Estimates, from a fitted model

Columns: ML-estimated formation enthalpy [eV/atom]; ML-estimated Debye characteristic temperature [K]
Rb3SbBi4: -0.39 116
AlSiMo: -0.44 591
Al5Si3: -0.03 462
TiMg2: -0.01 411
EuBr2 (Pbcn): -2.37 154
TmFe11Nb (I4/mmm): -0.06 390
Sn4Ni17: -0.17 347
Ce3Ga: -0.39 165